ML estimates for real and hypothetical materials (not first-principles results)

Ga4TbZr2(1 1 2) (space group I4/mmm) by ML-r2SCAN → work function Φ 3.82 eV
Ge2Mg3Rh3 (space group Immm) by ML-r2SCAN → formation energy from the elements -0.52 eV/atom
AsCu4KS4 (space group P2_1) by ML-r2SCAN → predicted bandgap energy 1.36 eV
melt-quenched amorphous Si0.53La0.27Al0.2O1.765 by an ML model of a learned potential → ρ_mass 3.56 g/cc
melt-quenched amorphous Ge0.22Sb0.15Se0.31S0.32 by ML-r2SCAN+D3 (remark: a learned potential made the glass) → energy of formation -0.22 eV/atom
AlBiO5Si (space group P2_1/c) by ML-r2SCAN → total (electronic + ionic) dielectric constant 13.1
MgO6V2 (space group Pbcn), interstitial Li atom by ML-DD-RSH-CAM (remark: further charges may be stable) → ε(+/0) − E_v 2.71 eV
Mg6SnN2Se (space group Pmn21), (010) surface by ML-r2SCAN → ionization potential (IP) 3.56 eV
melt-quenched amorphous Si0.67Ga0.13Al0.11Zn0.09O1.79 by ML-r2SCAN (remark: a learned potential made the glass) → dielectric constant κ (static) 5.23
amorphous Hf56Y44 oxynitride with 42% N by ML-r2SCAN (remark: a learned potential made the glass) → dielectric constant κ (static) 22.1
BaMoO4 (space group I4_1/a), Cl-for-O substitution by ML-HSE06 (remark: further charges may be stable) → ε(+/0) − E_v 3.62 eV
AlAs(110) on a NaCl(100) substrate by ML-r2SCAN+rVV10 (remark: this method failed a lab check) → ideal work of separation 0.27 J/m^2
Ba2N3V (space group Cmce), Cr-for-vanadium substitution by ML-r2SCAN with HSE06 band edges (remark: further charges may be stable) → ε(+/0) − E_v 1.78 eV
ThSi (space group Cmcm), (150) surface by ML-r2SCAN → work function Φ 3.15 eV
C12Cu4Hf18KSn (space group P1) by ML-r2SCAN → bulk modulus B_0 144 GPa
Ag2GeSe4Zn (space group I-4), Dy-for-Ag substitution by ML-r2SCAN with HSE06 band edges (remark: further charges may be stable; 4f levels left out) → ε(+/0) − E_v 1.15 eV
melt-quenched amorphous As0.62Se0.15S0.23 by ML-r2SCAN+rVV10 (remark: a learned potential made the glass) → formation energy E_f 0.02 eV/atom
BiHO6Se2 (space group Cc), C-for-O substitution by ML-DD-RSH-CAM (remark: further charges may be stable) → ε(0/-) − E_v 3.35 eV
Cs2RuF8 (space group C2/m), (010) surface, from the bulk band edges by ML-r2SCAN → ionization potential (IP) 7.19 eV
rhombohedral MoS2(0001) contacted by TaGe2(10-11) by ML-r2SCAN+rVV10 with HSE06 band edges (remark: this method failed a lab check) → barrier height Φ_Bn 0.51 eV
α-W(100) on a Fe(100) substrate by ML-r2SCAN+rVV10 (remark: this method failed a lab check) → ideal work of separation 6.21 J/m^2
BCoPr (space group P4/nmm) by ML-r2SCAN → ρ(300 K) 36.2 μΩ cm
melt-quenched amorphous SiHfAlOxNy (Si:Hf:Al = 50:39:11, O:N = 75:25) by ML-r2SCAN with HSE06's shift (remark: a learned potential made the glass; this method failed a lab check) → predicted optical band gap E_g from the Tauc plot 4.50 eV
SrCaMnSe3 (space group Cmcm) by ML-r2SCAN+rVV10 → conduction-band effective mass 0.70 m0
AlO6SnW (space group P4_2nm) by ML-r2SCAN+U and HSE06 → total (electronic + ionic) dielectric constant 18.9
Au2Sr5Zn (space group I4/mcm) by ML-r2SCAN → bulk modulus B_0 26.9 GPa
LiO2RbZn (space group C2/c) by ML-r2SCAN → formation energy from the elements -1.66 eV/atom
Sc2Se2Te(01-12) (space group P3_121), from the bulk band edges by ML-HSE06 → ionization potential (IP) 5.46 eV
a-Ga0.74B0.26 by ML-r2SCAN (remark: a learned potential made the glass; the modulus is about 15% above a fully relaxed glass's) → modulus of elasticity in tension 86 GPa
Be14CoH48Mg8Sr (space group P2_1/c) by ML-r2SCAN → optical dielectric constant 3.44
amorphous Si66La25Mg9 oxide by ML-r2SCAN (remark: a learned potential made the glass) → energy of formation -3.13 eV/atom
Ga6In3N13Zr3 (space group P2_1/c) by ML-r2SCAN → optical dielectric constant 6.90